Machine-learning estimates, not calculations

We ran ML-predicted r2SCAN+rVV10 on Zr(0001) on lithiophosphate-type Li3PO4(010) (remark: this method failed a lab check: a work of adhesion's change between two substrates) and found that its separation work is 0.95 J/m2.

We ran ML-predicted r2SCAN+rVV10 on P42/mnm TiO2(100) on C2/c SrAl4O7(100) and found that its ideal work of separation (W_sep) is 0.7 J/m2.

We ran ML-predicted r2SCAN+rVV10 on CuMnAs(001) on a TiGa3(101) substrate and found that its ideal work of separation (W_sep) is 3.09 J/m2.

When tetragonal ZrO2(001) on a NaN3(01-12) substrate is calculated with ML-predicted r2SCAN+rVV10, the ideal work of separation (W_sep) is 0.7 J/m2.

We ran ML-predicted r2SCAN+rVV10 on Ni3Si(110) on a CaMg2N2(10-11) substrate (remark: this method failed a lab check: work of separation) and found that its ideal work of separation (W_sep) is 2.4 J/m2.

We ran ML-predicted r2SCAN+rVV10 on ScCl3(0001) on a V2O5(001) substrate and found that its ideal work of separation (W_sep) is 0.16 J/m2.

When Pt(100) on a Be(0001) substrate is calculated with ML-predicted r2SCAN+rVV10, the ideal work of separation (W_sep) is 5.25 J/m2.

When monoclinic MoO2(10-1) on a W5Si3(101) substrate is calculated with ML-predicted r2SCAN+rVV10, the ideal work of separation (W_sep) is 2.69 J/m2.

We ran ML-predicted r2SCAN+rVV10 on P42/mnm TaO2(101) on P63/mmc Hf3Al3C5(0001) and found that its ideal work of separation (W_sep) is 2.52 J/m2.

When LaH2(111) on a rhombohedral InSe(0001) substrate is calculated with ML-predicted r2SCAN+rVV10 (remark: this method failed a lab check: work of separation), the ideal work of separation (W_sep) is 1.61 J/m2.

When P6/mmm NdGa2(10-12) on Cmcm SnSe(010) is calculated with ML-predicted r2SCAN+rVV10 (remark: this method failed a lab check: work of separation), the ideal work of separation (W_sep) is 1.35 J/m2.

We ran ML-predicted r2SCAN+rVV10 on NdGa2(0001) on a BaF2(111) substrate (remark: this method failed a lab check: work of separation) and found that its ideal work of separation (W_sep) is 1.04 J/m2.